Estimates for ideal, clean interfaces

[ML-estimated r2SCAN+rVV10] P4/mbm V3B2(100) on P63/mmc Re(10-10): work of separation = 5.58 J/m²
[ML-estimated r2SCAN+rVV10] cubic ScB12(111)/orthorhombic RuP2(010) junction (remark: this method failed a lab check: work of separation): work of separation = 3.14 J/m²
[ML-estimated r2SCAN+rVV10] monoclinic Ni3Sn4(100)/orthorhombic Cu3Ge(001) junction: work of separation = 2.66 J/m²
[ML-estimated r2SCAN+rVV10] cubic TiN(100)/AlB2-type ThNi2(0001) junction: work of separation = 2.59 J/m²
[ML-estimated r2SCAN+rVV10] trigonal Ge2Sb2Te5(0001)/cubic CdS(111)A junction: work of separation = 0.32 J/m²
[ML-estimated r2SCAN+rVV10] hexagonal MoC(10-11)/hexagonal CdSe(11-20) junction (remark: this method failed a lab check: work of separation): work of separation = 1.58 J/m²
[ML-estimated r2SCAN+rVV10] rhombohedral RbDyO2(0001)/tetragonal ScVO4(100) junction: work of separation = 0.44 J/m²
[ML-estimated r2SCAN+rVV10] hexagonal Zr5Ge3(10-10)/tetragonal AgAlSe2(110) junction (remark: this method failed a lab check: work of separation): work of separation = 2.24 J/m²
[ML-estimated r2SCAN+rVV10] fcc Pd(110)/orthorhombic NiSi(001) junction: work of separation = 4.49 J/m²
[ML-estimated r2SCAN+rVV10] cubic ScAl3(111)/rhombohedral La4Ti3O12(0001) junction (remark: this method failed a lab check: work of separation): work of separation = 1.74 J/m²
[ML-estimated r2SCAN+rVV10] trigonal Ag2F(01-11)/γ-AgI(110) junction (remark: this method failed a lab check: work of separation): work of separation = 0.66 J/m²
[ML-estimated r2SCAN+rVV10] Pnma K2SO4(100) on Pnma Sr2Ge(010): work of separation = 0.66 J/m²
[ML-estimated r2SCAN+rVV10] P-31m Ta2N(0001) on Pnma Sr2Si(100) (remark: this method failed a lab check: work of separation): work of separation = 1.61 J/m²
[ML-estimated r2SCAN+rVV10] hexagonal MoC(11-20)/tetragonal CuAl2(211) junction: work of separation = 3.39 J/m²
[ML-estimated r2SCAN+rVV10] Pm-3m SrMg(110) on I41md NbP(001): work of separation = 2.38 J/m²
[ML-estimated r2SCAN+rVV10] rhombohedral InF3(01-12)/tetragonal CuGaS2(110) junction: work of separation = 0.69 J/m²